# Neural-network predictions for materials that may not exist

compound; method; remark; energy of formation [eV/atom]
Si-Al-Sc-O-N glass (cation ratio Si:Al:Sc = 59:25:16, N/(N+O) = 0.35); ML-DFT (r2SCAN); a learned potential made the glass; -2.4